| Compound | Space group | Theory | m*_pol (electron) [m_0] |
|---|---|---|---|
| Ba2Sb2O7 | P-1 | ML-r2SCAN meta-GGA | 0.89 |
| ordered MgTe0.125Se0.875 | F-43m | ML-r2SCAN meta-GGA | 0.241 |
| Ba3AgUS6 | R-3c | ML-r2SCAN meta-GGA | 4.4 |
| Ba7Sn2Bi2Mo4As8 | P21 | ML-r2SCAN+rVV10 and r2SCAN | 1.24 |
| La4Sc2S9 | P1 | ML-r2SCAN+rVV10 and r2SCAN | 2.51 |
| Ba3N4 | Fdd2 | ML-r2SCAN+rVV10 and r2SCAN | 1.60 |
| ordered Na0.5Li0.5NH2SO3 | P21 | ML-r2SCAN meta-GGA | 1.23 |
| MgIn2SnAs4 | I-42m | ML-r2SCAN+rVV10 and r2SCAN | 0.054 |
| YAlS3 | Ama2 | ML-r2SCAN+rVV10 and r2SCAN | 1.20 |
| ordered In2S1.5Se1.5 | Cm | ML-r2SCAN+rVV10 and r2SCAN | 0.197 |
| sodium selenoantimonate | I-43m | ML-r2SCAN+rVV10 and r2SCAN | 0.83 |
| NaLi2Ga2O3(BO3) | Cmc21 | ML-r2SCAN meta-GGA | 0.79 |